Estimated by a model fitted to DFT

Within surrogate r2SCAN+rVV10, the orthorhombic Ba₂PdF₆(100)/half-Heusler ZrCoBi(100) interface is found to have an interfacial work of separation of 1.6 J/m2.

the hexagonal TaB₂(101̄2)/cubic VN(100) interface was studied in surrogate r2SCAN+rVV10, where its interfacial work of separation equals 2.5 J/m2.

the hexagonal NbN(101̄0)/hexagonal C(0001) interface was studied in surrogate r2SCAN+rVV10, where its interfacial work of separation equals 0.5 J/m2.

the hexagonal CaAgAs(101̄0)/PuBr3-type DyCl₃(001) interface was studied in surrogate r2SCAN+rVV10, where its interfacial work of separation equals 0.7 J/m2.

R3m NiS(11-20) on F-43m CuI(100) was studied in surrogate r2SCAN+rVV10 (remark: this method failed a lab check: work of separation), where its interfacial work of separation equals 0.5 J/m2.

Within surrogate r2SCAN+rVV10, the cubic SrTl(110)/cubic MgPd(111) interface is found to have an interfacial work of separation of 2.1 J/m2.

Within surrogate r2SCAN+rVV10, Fm-3m CsF(100) on P42/mnm MgSb2O6(100) is found to have an interfacial work of separation of 0.4 J/m2.

Within surrogate r2SCAN+rVV10, the hexagonal PtSb(101̄1)/α-Ti₂Se(010) interface is found to have an interfacial work of separation of 2.9 J/m2.

the MoSi-terminated A15-structured Mo₃Si(001)/Al(111) interface was studied in surrogate r2SCAN+rVV10 (remark: this method has passed no lab check, and failed one on pairs that react), where its interfacial work of separation equals 3.2 J/m2.

Within surrogate r2SCAN+rVV10, the fcc Pt(110)/hexagonal Zn(0001) interface is found to have an interfacial work of separation of 4.1 J/m2.

Within surrogate r2SCAN+rVV10, P63/mmc Ti(10-11) on Cmcm Pd3Te2(010) is found to have an interfacial work of separation of 3.7 J/m2.

Within surrogate r2SCAN+rVV10, the hexagonal Mg(101̄1)/trigonal La₂O₂Se(011̄1) interface (remark: this method failed a lab check: work of separation) is found to have an interfacial work of separation of 0.7 J/m2.